Calculated results with some random noise added

Q: What does approximate HSE06 give for the (W_Hf + Y_Hf) complex in baddeleyite-type hafnium dioxide?
A: The E_bind (W_Hf^- + Y_Hf^- → (W_Hf-Y_Hf)^2-, > 0 is attractive) is -0.11 eV.